Surrogate-model predictions

Within ML-hybrid DFT (HSE06), a complex of phosphorus substituting for oxygen and strontium substituting for hafnium in HfO2 [Pca21, no. 29] (remark: shallow levels aren't counted) is found to have a transition level above valence band (+3/+1) of 2.47 eV. A complex of zinc substituting for gallium and a nickel interstitial in β-Ga2O3 [C2/m, no. 12] was studied in surrogate hybrid DFT (HSE06) (remark: shallow levels aren't counted), where its transition level above valence band (0/-1) equals 3.71 eV. Within surrogate hybrid DFT (HSE06), a complex of arsenic substituting for gallium and zinc substituting for gallium in wurtzite GaN [P63mc, no. 186] (remark: shallow levels aren't counted) is found to have a transition level above valence band (+1/-1) of 2.96 eV. Zr on Al's site next to interstitial Cu in α-Al2O3 [R-3c] was studied in ML-predicted hybrid DFT (HSE06) (remark: shallow levels aren't counted), where its transition level above valence band (0/-1) equals 7.24 eV. A complex of germanium substituting for aluminum and antimony substituting for aluminum in wurtzite AlN [P63mc, no. 186] was studied in estimated hybrid DFT (HSE06) (remark: shallow levels aren't counted), where its transition level above valence band (+1/-1) equals 4.42 eV. A complex of silver substituting for indium and calcium substituting for indium in bixbyite In2O3 [Ia-3, no. 206] was studied in ML-hybrid DFT (HSE06) (remark: shallow levels aren't counted), where its transition level above valence band (+1/0) equals 0.53 eV. Within ML-predicted hybrid DFT (HSE06), a complex of zinc substituting for cadmium and a chlorine interstitial in zinc-blende CdTe (remark: shallow levels aren't counted) is found to have a transition level above valence band (+1/-1) of 0.6 eV. A complex of boron substituting for silicon and lanthanum substituting for silicon in sinoite (Si2N2O) was studied in estimated hybrid DFT (HSE06) (remark: shallow levels aren't counted), where its transition level above valence band (0/-1) equals 1.65 eV. Within ML-predicted hybrid DFT (HSE06), a complex of indium substituting for zirconium and a carbon interstitial in monoclinic ZrO2 [P21/c, no. 14] (remark: shallow levels aren't counted) is found to have a transition level above valence band (-1/-2) of 3.83 eV. A complex of fluorine substituting for silicon and sulfur substituting for carbon in 4H-SiC was studied in surrogate hybrid DFT (HSE06) (remark: shallow levels aren't counted), where its transition level above valence band (+1/-1) equals 1.99 eV. Within surrogate hybrid DFT (HSE06), a complex of substitutional carbon and substitutional potassium in diamond cubic Si (remark: shallow levels aren't counted) is found to have a transition level above valence band (-1/-2) of 1.07 eV. A complex of lutetium substituting for indium and a hydrogen interstitial in ZB InP was studied in ML-predicted hybrid DFT (HSE06) (remark: shallow levels aren't counted), where its transition level above valence band (+1/-1) equals 1.31 eV. Within ML-hybrid DFT (HSE06), a complex of yttrium substituting for silicon and a lithium interstitial in low quartz (SiO2) (remark: shallow levels aren't counted) is found to have a transition level above valence band (+1/0) of 1.15 eV. Within ML-hybrid DFT (HSE06), Nb on Ge's site next to Si on O's site in rutile GeO2 [P42/mnm] (remark: shallow levels aren't counted) is found to have a transition level above valence band (+5/+3) of 1.25 eV.